Formula  Space group  System  Theory  Remark  Result
CdZn4N2H4Br2  P-1  -  ML-r2SCAN+rVV10  -  shear modulus G 10.3 GPa
trigonal CaI2 (0001) on trigonal CaZn2P2 (0001)  -  -  ML-r2SCAN+rVV10 with HSE06 band edges  -  valence band lineup (CaI2 measured from CaZn2P2) -2.67 eV
Sc2Cr3O12  P-1  -  ML-HSE06  -  predicted band gap Eg 3.55 eV
1L-ZrSe2/Au (110)  -  -  ML-r2SCAN+rVV10  -  unrelaxed work of adhesion 0.82 J/m2
Sc4SiAl  P-6m2, no. 187  -  ML-r²SCAN  -  compression modulus 76 GPa
Mn3Cr2C2  C2/c, no. 15  -  ML-r2SCAN, quasi-harmonic to first order  -  average linear CTE at 300 K (r2SCAN) 9.7 ×10⁻⁶ K⁻¹
Nb3Dy2Si4  P21/c, no. 14  -  ML-r²SCAN  -  compression modulus 148 GPa
(HfO2)0.578(Ta2O5)0.156(TiO2)0.266 glass  -  -  ML-r2SCAN+rVV10  a learned potential made the glass  dens. 7.85 g/cc
ZnAs2  P43212, no. 96  substitutional S impurity at the As site (S(As))  ML-DD-RSH-CAM  further charges may be stable  ε(0/1+) − Ev 1.24 eV
Al3Zn4AgLa2 (112)  P-4m2, no. 115  -  ML-r²SCAN  -  surface energy 1.14 J/m2
ZnAlMg3Li  R3m, no. 160  -  ML-r²SCAN  -  predicted band gap Eg 0.00 eV
InCoPdPt  P63/mmc  -  ML-r²SCAN  -  enthalpy of formation -0.27 eV per atom
SnPtSe  R3, no. 146  -  ML-HSE06  -  predicted band gap Eg 0.72 eV
PuPaCsO6  Imma, no. 74  -  ML-r²SCAN  -  effective mass of holes 7.6 m0
VN on Ge(111)  -  -  ML-r2SCAN with HSE06 band edges  this method failed a lab check  n-type barrier height 0.72 eV
Pd7GaAu2  I4/mmm  -  ML-r²SCAN  -  Drude plasma frequency 4.51 eV